Calculated results with some random noise added

When zinc on the gallium site paired with iron on the gallium site in monoclinic Ga2O3 is calculated with approximate HSE06, the (1+/0) thermodynamic transition level below the conduction band edge is 3.04 eV.